Surrogate-model predictions

| Crystal | Space group | Case | Theory | Remark | (1-/2-) defect level above the top of the valence band [eV] |
|---|---|---|---|---|---|
| HfO2 | Pca21 | La on Hf's site next to Re on Hf's site | ML-HSE | shallow levels aren't counted | 4.73 |